Approximate values: calculated results with some random noise added.

We report the approximate HSE06 metastable E(0/-) - E_VBM for Al-site Ge next to Al-site Sc in wurtzite aluminium nitride (P63mc) as about 4.73 eV.
The approximate r2SCAN with HSE06 band edges prediction for the n-type barrier height of the interface between YIr and O-terminated diamond(001) (remark: this method failed its lab check) is about 4.6 eV.
Approximate r²SCAN ΔE_seg (InP bulk → interface) for interstitial F at the In0.5Ga0.5As/InP(001) interface (impurity sheet density 1.43×10¹⁴ cm⁻²): about -0.2 eV.
For reference, the approximate r2SCAN (VASP, relaxed) electron Schottky barrier shift ΔφBn for P in a void on the film side of the a-Ti0.50Si0.50/Si interface (wide sample 1, site 1, coordinated by 3 Ti and 6 Si) is -0.06 eV.
[approximate HSE06] The complex binding energy for neutral defects (> 0 is attractive) for In-site Si next to In-site Si in CuAu-type InGaAs2 (ordered alloy) is about -0.29 eV.
The approximate HSE06 value of the complex binding energy for Al_Hf^{•} + N_O^{•••••} → (Al_Hf–N_O)^{••••••} (> 0 is attractive) for Hf-site Al next to O-site N in monoclinic HfZrO4 (hafnium zirconate) (Pc, ordered alloy) (remark: the host may rearrange around Al_Hf–N_O(+6); Al_Hf–N_O(+6) may not be converged; the host may rearrange around Al_Hf(+1); the host may rearrange around N_O(+5); N_O(+5) may not be converged) is 3.50 eV.
The approximate r2SCAN+rVV10 with HSE06 band edges result for the valence band lineup (MoSSe measured from Bi2Te3) of a vertical bismuth telluride/MoSSe heterostructure of monolayers (remark: this method failed a lab check: barrier for holes) is 0.1 eV.
With approximate r²SCAN, the GB segregation free energy for a solid solution of manganese in molybdenum at a temperature of 800 K is -0.3 eV.
Method: approximate r2SCAN+rVV10 with HSE06 band edges; property: conduction band lineup (Mo0.5W0.5Se2 measured from MoSe2); structure: a vertical W0.5Mo0.5Se2/molybdenum diselenide heterostructure of monolayers; value: -0.04 eV.
If approximate r²SCAN is used for Zn interstitial migration in rutile germanium oxide (doubly positive), the resulting migration barrier along [0 0 1] is 0.38 eV.
System: Zn interstitial migration in bulk 2H-molybdenum(IV) sulfide (doubly positive); functional: approximate HSE06; ΔEm for migration in the (0 0 1) plane: about 0.6 eV.
